Values estimated by a neural network for known or invented materials (not calculations):

Within ML-r2SCAN, ScCu47Ge6Pd2Rh [Cmcm] is found to have an absorptive part ε2 of the interband dielectric function averaged from 800 to 2500 nm of 54.7.

Within ML-r2SCAN, BaNiCuIn [R3m] is found to have an absorptive part ε2 of the interband dielectric function averaged from 800 to 2500 nm of 19.4.

Nb8InSiMo3 [P4/mbm] was studied in ML-r2SCAN, where its absorptive part ε2 of the interband dielectric function averaged from 800 to 2500 nm equals 57.0.

NbRhPd3 [Cmcm, No. 63] was studied in ML-r2SCAN, where its absorptive part ε2 of the interband dielectric function averaged from 800 to 2500 nm equals 46.6.

Within ML-r2SCAN+rVV10, Zr4Bi2P [P-6, No. 174] is found to have an absorptive part ε2 of the interband dielectric function averaged from 800 to 2500 nm of 34.7.

Nb4Ru5Ir4 [I4/m, No. 87] was studied in ML-r2SCAN, where its absorptive part ε2 of the interband dielectric function averaged from 800 to 2500 nm equals 67.5.

Ba5Al2GaFe2 [P4/mmm, No. 123] was studied in ML-r2SCAN, where its absorptive part ε2 of the interband dielectric function averaged from 800 to 2500 nm equals 23.6.

La3Mg2Cu12Ge6 [P-6m2, No. 187] was studied in ML-r2SCAN, where its absorptive part ε2 of the interband dielectric function averaged from 800 to 2500 nm equals 33.0.

CaCu2Ga [Pnma, No. 62] was studied in ML-r2SCAN, where its absorptive part ε2 of the interband dielectric function averaged from 800 to 2500 nm equals 40.5.

LaHf2Co2 [P4/mnc] was studied in ML-r2SCAN, where its absorptive part ε2 of the interband dielectric function averaged from 800 to 2500 nm equals 40.5.

ordered Hf4Al0.4In0.6AsN2 [R32, No. 155] was studied in ML-r2SCAN, where its absorptive part ε2 of the interband dielectric function averaged from 800 to 2500 nm equals 38.0.

Within ML-r2SCAN, Hf3Tc4Zn [Ibam, No. 72] is found to have an absorptive part ε2 of the interband dielectric function averaged from 800 to 2500 nm of 47.1.

Within ML-r2SCAN, ScRhGa3 [I4mm, No. 107] is found to have an absorptive part ε2 of the interband dielectric function averaged from 800 to 2500 nm of 37.4.

Si2Pt5RhPb6Au [Pm-3m, No. 221] was studied in ML-r2SCAN, where its absorptive part ε2 of the interband dielectric function averaged from 800 to 2500 nm equals 39.7.

PdSiP [C2/m] was studied in ML-r2SCAN, where its absorptive part ε2 of the interband dielectric function averaged from 800 to 2500 nm equals 9.8.

Within ML-r2SCAN, HfMnNi2Mo2Pt2 [Cmcm, No. 63] is found to have an absorptive part ε2 of the interband dielectric function averaged from 800 to 2500 nm of 48.0.

Mn2CrAl [Fm-3m, No. 225] was studied in ML-r2SCAN, where its absorptive part ε2 of the interband dielectric function averaged from 800 to 2500 nm equals 18.7.

Within ML-r2SCAN+rVV10, LaYAsSe [R3m] is found to have an absorptive part ε2 of the interband dielectric function averaged from 800 to 2500 nm of 1.2.

MoIrPdSb [F-43m, No. 216] was studied in ML-r2SCAN, where its absorptive part ε2 of the interband dielectric function averaged from 800 to 2500 nm equals 33.9.

Within ML-r2SCAN+rVV10, MnV2Se3S3 [C2/m, No. 12] is found to have an absorptive part ε2 of the interband dielectric function averaged from 800 to 2500 nm of 12.5.

Within ML-r2SCAN, Nb6CuGe [Pm-3] is found to have an absorptive part ε2 of the interband dielectric function averaged from 800 to 2500 nm of 58.1.

Within ML-r2SCAN, Cu3Al5 [I4/mmm] is found to have an absorptive part ε2 of the interband dielectric function averaged from 800 to 2500 nm of 60.8.

Ba3Sr4Au4 [Immm, No. 71] was studied in ML-r2SCAN, where its absorptive part ε2 of the interband dielectric function averaged from 800 to 2500 nm equals 30.8.

BaMg6Si2 [P4/mmm, No. 123] was studied in ML-r2SCAN, where its absorptive part ε2 of the interband dielectric function averaged from 800 to 2500 nm equals 30.8.